Note: every value here is a machine-learned estimate of the named method's result; none was calculated or measured. Some random noise has been added.

What does estimated HSE06 give for the defect-pair binding energy (all species neutral, positive for attraction) of the Sc interstitial next to a single Y atom replacing In in zinc-blende InP? about 0.4 eV.
The estimated HSE06 result for the neutral binding energy (referenced to the two isolated neutral defects, positive if pairing is favoured) of Zr at a site normally held by Ca with an extra W atom between lattice sites as its nearest neighbour in CaF2 is -0.2 eV.
We consider Mn occupying one Zr site immediately neighbouring interstitial Ta in Hf0.5Zr0.5O2 in hafnia's polar orthorhombic form, with Hf and Zr in alternate (001) planes, for which the estimated HSE06 neutral-pair binding energy is about 7.67 eV.
If estimated HSE06 is used for the 1NN complex of the Se monovacancy with an added Cr atom on top of the layer in monolayer MoSe2, the resulting binding energy (energy released when two neutral defects form a neutral pair) is 1.9 eV.
Q: What is the estimated HSE06 pairing energy (isolated neutral defects minus neutral pair, positive if bound) for C at an interstitial site and a single Cr interstitial in adjacent positions in the GaSb lattice? A: 2.8 eV.
The predicted neutral-pair binding energy for a complex of Mn at a site normally held by Sn and a vacant O site at nearest-neighbour separation in SnO2 (P42/mnm), using estimated HSE06, is about 1.7 eV.
